junction between AlxGa1−xSb (x = 0.5) and InxGa1−xAs (x = 0.375) on InP0.8125Sb0.1875(001) / ML-HSE06+SOC (remark: this method failed a lab check) / hole barrier from the first layer into the second 0.35 eV
thallium in silver at 600 K / ML-r²SCAN / free energy of segregation to grain boundaries -0.24 eV
amorphous Ca0.6Ga0.4O1.2 gate dielectric on gallium nitride / ML-r²SCAN with hybrid band edges (remark: a learned potential made the glass; this method failed a lab check) / electron barrier 0.96 eV
ruthenium aluminide (110) deposited on C-terminated Ti3AlC (001) / ML-r²SCAN+rVV10 (remark: this method failed a lab check) / work of separation 4.06 J/m²
amorphous In28.6Ge9.5O61.9 / ML-r²SCAN (remark: a learned potential made the glass) / static dielectric constant 14.4
rhodium (111) contact to single-layer platinum diselenide / ML-r²SCAN+rVV10 / unrelaxed work of separation 1.84 J/m²
YbOBr [P4/nmm] / ML-r²SCAN+rVV10 / energy of formation -2.91 eV per atom
tetragonal Sr2ZnN2 (001)/orthorhombic BaSiN2 (010) stack / ML-r²SCAN+rVV10 (remark: this method failed a lab check) / work of separation 0.76 J/m²
Cd2YScO5 [P4/nmm] / ML-r²SCAN+U / energy of formation -2.65 eV per atom
TaMn3Co12 [I4cm] / ML-r²SCAN / energy of formation -0.03 eV per atom
Al3Pb on top of amorphous alumina / ML-r²SCAN (remark: a learned potential made the glass; this method failed a lab check) / effective work function 3.66 eV
orthorhombic calcium orthostannate (101)/orthorhombic InSbS3 (001) stack / ML-r²SCAN+rVV10 (remark: this method failed a lab check) / work of separation 0.65 J/m²
(101)-oriented CaAgZn5 surface [Pnma] / ML-r²SCAN / work function 3.61 eV
Tl4O(SeO4) [I-4] / ML-HSE06 / estimated band gap 1.85 eV
Mn6Fe2Si6GeTe4O36 [P21/c] / ML-r²SCAN+U / estimated band gap 1.08 eV
P63/mmc WS2(0001) on R3m KBrO3(11-20) / ML-r²SCAN+rVV10 with HSE06 band edges / valence offset (film less substrate) 1.86 eV
Ba6Sc3Ta2SbO18 [Cmc2_1] / ML-r²SCAN, without spin-orbit coupling, over all directions / mean electron mass 1.05 electron masses
(110)-oriented Cs2PdI4 surface [P4/mmm], from the bulk band edges / ML-r²SCAN+rVV10 / ionization potential 4.60 eV
amorphous Mg31.4Si15.5O34.5N18.6 / ML-r²SCAN with HSE06's shift (remark: a learned potential made the glass; this method failed a lab check) / estimated Tauc gap 4.22 eV
La2WO6 [Pmn21], Rh on La's site / ML-r²SCAN with HSE06 band edges (remark: further charges may be stable) / transition level above valence band (+1/0) 1.57 eV
orthorhombic perovskite sodium magnesium fluoride (010)/cubic zinc sulfide (100) / ML-r²SCAN+rVV10 with HSE06 band edges / valence offset (film less substrate) -3.99 eV
V2PtH2 [I4/mmm] / ML-r²SCAN / energy of formation -0.37 eV per atom
CaPbAl4O8 [P3] / ML-r²SCAN / mean electron mass 0.92 electron masses
Na2SnS3 [Cc], (111) surface / ML-r²SCAN+rVV10 / surface energy 0.42 J/m²